1. Li₂CaCeS₄ (Imm2), (010)-oriented surface: ML-r²SCAN ionization potential 5.7 eV
2. K₂Pt(CN)₄ (Imma), (211)-oriented surface: ML-r²SCAN ionization potential 6.1 eV
3. Cs4Hf5O12 (P63/mmc), (0001) surface: ML-r²SCAN+rVV10 ionization potential 3.5 eV
4. RbCu₂NbSeS₃ (Ama2), (010)-oriented surface: ML-r²SCAN ionization potential 4.5 eV
5. Mg₆V₁₁TcO₃₆ (Cm), (512̄)-oriented surface: ML-r²SCAN ionization potential 6.4 eV
6. mullite-type Al₅O₆(BO₃), (100)-oriented surface: ML-r²SCAN ionization potential 7.3 eV
7. NaBaAsSe₃ (P3̄), (21̄1̄2)-oriented surface: ML-r²SCAN ionization potential 4.8 eV
8. Zn₂Mo₃O₈ (P6₃mc), (112̄0)-oriented surface: ML-r²SCAN+U ionization potential 5.7 eV
9. Si₂Se (P1̄), (001)-oriented surface: ML-r²SCAN+U+rVV10 ionization potential 4.9 eV
10. MgAl₂O₄ (R3̄), (112̄0)-oriented surface: ML-r²SCAN ionization potential 6.1 eV
11. Ba₂IrNbO₆ (Fm3̄m), (110)-oriented surface: ML-r²SCAN+rVV10 ionization potential 4.6 eV
12. Ga₂SnTe (I4̄2d), (110)-oriented surface: ML-r²SCAN ionization potential 4.6 eV
13. BeThSiO₅ (P2₁/c), (001)-oriented surface: ML-r²SCAN ionization potential 6.8 eV
14. Ba₂SrAu₂O₆ (C2/c), (010)-oriented surface: ML-r²SCAN ionization potential 3.3 eV
15. NdPS (Pnma), (112) surface: ML-r²SCAN (remark: 4f levels left out) ionization potential 4.4 eV
16. Cs4TiO4 (P21/c), (100) surface: ML-r²SCAN ionization potential 2.8 eV
17. ordered Ge₀.₄₃₇₅Si₀.₅₆₂₅ (Pm), (110)-oriented surface: ML-r²SCAN ionization potential 5.0 eV
18. Ge₂CO₆ (P4₂/mnm), (110)-oriented surface: ML-r²SCAN ionization potential 8.0 eV
19. K₂ScAlO₄ (P2/m), (111̄)-oriented surface: ML-r²SCAN ionization potential 3.7 eV
20. Cs2PaF7 (C2/c), (310) surface: ML-r²SCAN ionization potential 8.1 eV
21. KAlSn₅ (P1), (001)-oriented surface: ML-r²SCAN+rVV10 ionization potential 3.7 eV
22. Bi₂Ca₅S₈ (P2₁/c), (001)-oriented surface: ML-r²SCAN+rVV10 ionization potential 5.2 eV
23. In₂MoO₆ (P4₂/mnm), (110)-oriented surface: ML-r²SCAN+rVV10 ionization potential 7.3 eV
24. KNa4LiAlAs3 (P-1), (001) surface: ML-r²SCAN+rVV10 ionization potential 2.5 eV